Surrogate-model predictions

Compound, Case, Functional, Binding energy (positive if they attract) (Fermi level at the conduction band's bottom) [eV]
4H-SiC, first-neighbour pair formed by one Re atom in place of a host C atom and the Ti-on-Si substitution, estimated HSE06, 1.13